Surrogate-model predictions for materials that may not exist (not first-principles results):

According to ML-r2SCAN, tetragonal Ru2GaAl in P4/mmm, tetragonal has a r.m.s. Fermi speed of 5.82 ×10⁵ m/s.